O vacancy hopping in B4ErFe3O12 (R32, No. 155) (ion charge: -2, path: the easiest) was studied in ML-HSE06 on a learned potential's paths, where its migration energy equals 0.83 eV. Ge vacancy hopping in Cl3GeTl (P2_1/m, No. 11) (ion charge: 1, path: the easiest) was studied in ML-HSE06 on a learned potential's paths, where its migration energy equals 0.77 eV. Interstitial Nb diffusion in MoNb14Ru (Cmmm, No. 65) (path: the easiest) was studied in ML-r²SCAN on a learned potential's paths, where its migration energy equals 0.24 eV. Within ML-r²SCAN on a learned potential's paths, interstitial La diffusion in As4IrLa5 (I4/m, No. 87) (path: the easiest) is found to have a migration energy of 1.10 eV. Within ML-HSE06 on a learned potential's paths, interstitial Rb diffusion in BrK2ORb (P4/mmm, No. 123) (ion charge: 2, path: the easiest) is found to have a migration energy of 0.20 eV. Within ML-r²SCAN on a learned potential's paths, interstitial La diffusion in InLa3Y2 (P4/mmm, No. 123) (path: the easiest) is found to have a migration energy of 0.21 eV. Within ML-r²SCAN on a learned potential's paths, O vacancy hopping in C30H28O4S4 (P-1, No. 2) (ion charge: -2, path: the easiest) is found to have a migration energy of 1.07 eV. Cu vacancy hopping in CdCu2SnTe4 (I-42m, No. 121) (ion charge: 1, path: the easiest) was studied in ML-HSE06 on a learned potential's paths, where its migration energy equals 1.01 eV. Zn migration by the interstitial mechanism in SrRuZn3 (P4/nmm) (path: the easiest) was studied in ML-r²SCAN on a learned potential's paths, where its migration energy equals 0.50 eV. Interstitial Sr diffusion in AlSn5Sr8 (I-4, No. 82) (path: the easiest) was studied in ML-r²SCAN on a learned potential's paths, where its migration energy equals 0.35 eV. C vacancy hopping in CRuScZr3 (Cm, No. 8) (path: the easiest) was studied in ML-r²SCAN on a learned potential's paths, where its migration energy equals 2.86 eV. F vacancy hopping in F20NNa8Nb3O4 (Cm, No. 8) (ion charge: 2, path: the easiest) was studied in ML-HSE06 on a learned potential's paths, where its migration energy equals 0.43 eV. Se vacancy hopping in Ba2Bi2Se5 (P-3m1, No. 164) (ion charge: 2, path: the easiest) was studied in ML-r²SCAN+rVV10 on a learned potential's paths, where its migration energy equals 1.09 eV. Interstitial Ru diffusion in MnOsRu2Zr (P4/mmm, No. 123) (path: the easiest) was studied in ML-r²SCAN on a learned potential's paths, where its migration energy equals 0.62 eV. Pd migration by the vacancy mechanism in La2Pd4GaSn (P-3m1) (path: the easiest) was studied in ML-r²SCAN on a learned potential's paths, where its migration energy equals 1.06 eV. Interstitial Zn diffusion in InMoWZn2 (Amm2, No. 38) (path: the easiest) was studied in ML-r²SCAN on a learned potential's paths, where its migration energy equals 0.36 eV. Within ML-r²SCAN+rVV10 on a learned potential's paths, Zn vacancy hopping in SeZn (F-43m, No. 216) (ion charge: 2, path: the easiest) is found to have a migration energy of 1.21 eV. P vacancy hopping in Cu3O8P2 (P-1, No. 2) (ion charge: 1, path: the easiest) was studied in ML-r²SCAN on a learned potential's paths, where its migration energy equals 1.98 eV. O vacancy hopping in BaO3Ti (Pm-3m, No. 221) (ion charge: -2, path: the easiest) was studied in ML-r²SCAN on a learned potential's paths, where its migration energy equals 0.62 eV. Within ML-HSE06 on a learned potential's paths, interstitial Al diffusion in Al2B18Li (Cc, No. 9) (path: the easiest) is found to have a migration energy of 0.88 eV. Within ML-r²SCAN on a learned potential's paths, interstitial Ca diffusion in Ca4IrO6 (R-3c, No. 167) (path: the easiest) is found to have a migration energy of 0.60 eV. Cu migration by the interstitial mechanism in Cu2KGaTe4 (I-4) (charge: 1, path: the easiest) was studied in ML-r²SCAN on a learned potential's paths, where its migration energy equals 0.16 eV. Bi vacancy hopping in Bi3La2 (Immm, No. 71) (path: the easiest) was studied in ML-r²SCAN+rVV10 on a learned potential's paths, where its migration energy equals 0.44 eV. Within ML-r²SCAN on a learned potential's paths, Al vacancy hopping in Al3Fe2 (I4/mmm, No. 139) (path: the easiest) is found to have a migration energy of 0.53 eV.